Machine-learning estimates, not calculations

When Re(10-10) on TiGa₃(101) is calculated with ML-r²SCAN+rVV10, the work of separation (WoS) is 4.19 J/m2.
When Pt(111) on CuRhO₂(10-14) is calculated with ML-r²SCAN+rVV10 (remark: this method failed a lab check: work of separation), the work of separation (WoS) is 2.15 J/m2.